Rough figures, taken from calculations and perturbed at random

approximate HSE06 run on argutite (GeO2), O monovacancy with an extra H atom between lattice sites as its nearest neighbour (remark: the atom fills the vacancy) finished: binding energy (attraction positive) for v_O(0) + H_i(+1) → v_O–H_i(+1) = 1.36 eV
approximate HSE06 run on 4H-SiC, nearest-neighbour pair of a single C vacancy and one Ge atom in place of a host Si atom finished: binding energy (Fermi level at mid-gap) = 0.88 eV
approximate HSE06 run on hexagonal La2O3, nearest-neighbor pair of a V_La vacancy and a Ge atom occupying a La site (remark: the host may rearrange around Ge_La–v_La(+1); Ge_La–v_La can rearrange into a lower defect; the host may rearrange around v_La(0)) finished: energy released by the reaction Ge_La(+1) + v_La(0) → Ge_La–v_La(+1) = 0.49 eV
approximate HSE06 run on diamond-cubic Ge (Fd-3m), 1NN complex of C occupying one Ge site with the Sb_Ge substitutional defect finished: charge-neutral pair binding energy = -0.23 eV
approximate HSE06 run on bulk 2H-WSe2, complex of a V_W vacancy and interstitial hydrogen finished: fixed-charge binding energy for v_W(-2) + H_i(0) → v_W–H_i(-2) = 1.8 eV
approximate HSE06 run on monoclinic HfO2, fluorine at an oxygen site next to a nitrogen interstitial (remark: F_O–N_i can rearrange into a lower defect; N_i can rearrange into a lower defect) finished: energy released by the reaction F_O(+1) + N_i(+1) → F_O–N_i(+2) = -0.17 eV
approximate HSE06 run on diamond cubic Si (Fd-3m), Sb_Si substitutional defect directly beside the Sn-on-Si substitution finished: binding energy of the neutral pair = 0.16 eV
approximate HSE06 run on h-BN (P63/mmc), C_B-Si_B pair finished: binding energy of the +1 complex = -0.52 eV
approximate HSE06 run on zinc-blende BAs, Be on the B sublattice with a vacancy left by a missing B atom as its nearest neighbour finished: pair binding energy (Be_B(-1) + v_B(0) + h⁺ → Be_B–v_B(0)) = 1.07 eV
approximate HSE06 run on bulk 2H-WS2, 1NN complex of an empty S lattice site with the O_S substitutional defect finished: charge-neutral pair binding energy = 0.08 eV
approximate HSE06 run on α-Al2O3, C_O-H_i pair finished: binding energy at E_F = mid-gap = 2.94 eV
approximate HSE06 run on HfZrO4 (Pc), Ga in place of one Hf atom paired with Y at a Zr site, an ordered alloy finished: charge-conserving binding energy for Ga_Hf(0) + Y_Zr(0) → Ga_Hf–Y_Zr(0) = 0.95 eV